Surrogate-model predictions

ML-predicted HSE06 gives interstitial Cl next to interstitial Cl in diamond (C) a binding energy of the -2 complex of 1.25 eV.
ML-estimated r2SCAN gives the Hf interstitial in charge state +2 in rutile SnO2 a hopping barrier for long-range diffusion of 1.88 eV.
ML-predicted HSE06 predicts that the Mg_Sr-Cu_i complex in tetragonal SrTiO3 (space group I4/mcm) has a reaction energy gain for Mg_Sr(0) + Cu_i(+3) → Mg_Sr–Cu_i(+3) of 0.59 eV.
estimated r2SCAN gives interstitially diffusing Mn with charge +1 in GaP (zinc-blende) an activation energy for migration of 0.56 eV.